Machine-learning estimates, not calculations

| crystal | functional | remark | work of separation W_sep [J/m^2] |
|---|---|---|---|
| hexagonal Mn5Ge3(10-10)/rhombohedral RbNdS2(10-14) interface | ML-r2SCAN+rVV10 | this method failed a lab check: work of separation | 0.71 |
| I4/mcm CoSn2(100) on P-3m1 Ni2In3(10-10) | ML-r2SCAN+rVV10 | - | 2.1 |
| Fd-3m La2Zr2O7(110) on R-3c LaAlO3(11-20) | ML-r2SCAN+rVV10 | - | 1.15 |
| orthorhombic MoGe2(100)/tetragonal MgF2(110) interface | ML-r2SCAN+rVV10 | this method failed a lab check: work of separation | 0.35 |
| tetragonal NbAs(001)/monoclinic BiVO4(010) interface | ML-r2SCAN+rVV10 | this method failed a lab check: work of separation | 2.32 |
| delafossite PtCoO2(01-12)/orthorhombic Ba2ZnAs2(110) interface | ML-r2SCAN+rVV10 | this method failed a lab check: work of separation | 1.14 |
| D8m W5Si3(110)/hexagonal BN(0001) interface | ML-r2SCAN+rVV10 | this method failed a lab check: work of separation | 0.46 |
| CuPd(110) on GaPO4(01−12) (berlinite structure) | ML-r2SCAN+rVV10 | this method failed a lab check: a work of adhesion's change between two substrates | 0.83 |
| orthorhombic CaBr2(010)/orthorhombic BaPdS2(110) interface | ML-r2SCAN+rVV10 | - | 0.41 |
| Fm-3m ThP(100) on P63/mmc Ti2InN(10-10) | ML-r2SCAN+rVV10 | - | 1.29 |
| P4132 Ta3Al2C(110) on Fm-3m Rb2O(110) | ML-r2SCAN+rVV10 | this method failed a lab check: work of separation | 2.02 |
| Fd-3m LuRh2(111) on Fd-3m TiW(111) [bcc (111)] | ML-r2SCAN+rVV10 | - | 5.46 |
| orthorhombic FeSe2(010)/α-GaGeTe(0001) interface | ML-r2SCAN+rVV10 | - | 0.31 |
| cubic TbNiSb(100)/cubic NaBr(100) interface | ML-r2SCAN+rVV10 | - | 0.49 |
| hexagonal LaCu2(0001)/B2 NdCd(111) interface | ML-r2SCAN+rVV10 | - | 2.39 |
| hexagonal Ti(10-11)/cubic ZrO2(111) interface | ML-r2SCAN+rVV10 | this method failed a lab check: work of separation | 2.63 |
| R-3m Ba3P2O8(0001) on Pnma PbBr2(001) | ML-r2SCAN+rVV10 | - | 0.29 |
| tetragonal SrGa4(103)/orthorhombic CaBr2(010) interface | ML-r2SCAN+rVV10 | this method failed a lab check: work of separation | 0.39 |
| cubic Ca3BiN(110)/anti-K2NiF4-type Ca4Bi2O(001) interface | ML-r2SCAN+rVV10 | - | 0.58 |
| cubic RuAl(100)/tetragonal CuGaS2(110) interface | ML-r2SCAN+rVV10 | this method failed a lab check: work of separation | 3.33 |
| I41/amd YSi2(001) on P6/mmm LaZn5(0001) | ML-r2SCAN+rVV10 | - | 2.37 |
| orthorhombic PbCl2(100)/half-Heusler TaRuSb(110) interface | ML-r2SCAN+rVV10 | - | 1.18 |
| face-centered cubic Al(110)/tetragonal MoSi2(110) interface | ML-r2SCAN+rVV10 | - | 2.41 |
| cubic ThN(100)/β-Ta2N(10-10) interface | ML-r2SCAN+rVV10 | - | 4.3 |